TiPt3O8 (space group No. 166) | ML-r²SCAN+U and HSE06 | electronic permittivity: 6.02
Ga6Fe4O13 (space group No. 9) | ML-HSE06, on the structure from r²SCAN+U | electronic permittivity: 3.84
RbC(HGaO3)2 (space group Cmc21) | ML-HSE06 hybrid DFT | electronic permittivity: 2.47
BeAlBON2 (space group P21/c) | ML-r²SCANh | electronic permittivity: 3.57
Na3Ce9In6As2S22 (space group Imma) | ML-r2SCAN meta-GGA | electronic permittivity by r2SCAN: 7.35
SnMg2Te4 (space group No. 62) | ML-HSE06 hybrid DFT | electronic permittivity: 8.0
LaBiCs2O4 (space group No. 82) | ML-r2SCAN meta-GGA | electronic permittivity by r2SCAN: 3.60
YAg3P2Se8 (space group C2/c) | ML-r2SCAN meta-GGA | electronic permittivity by r2SCAN: 7.15
Nb3LiO8 (space group No. 14) | ML-r2SCAN meta-GGA | electronic permittivity: 5.09
Bi2Mo3O12 (space group C2/c) | ML-HSE06 hybrid DFT | electronic permittivity: 4.69
Ba2PH4 (space group No. 31) | ML-r2SCAN meta-GGA | electronic permittivity by r2SCAN: 4.70
HC(NH2)2SnCl3 (space group No. 2) | ML-HSE06 hybrid DFT | electronic permittivity: 3.35